Estimated by a model fitted to DFT

{"formula": "bixbyite In2O3", "sg": "Ia-3", "case": "first-neighbour pair formed by C substituting for In and one Ge atom in place of a host In atom", "xc": "estimated HSE06", "remark": "shallow levels aren't counted", "ε(+3/+2) − E_V [eV]": 0.28}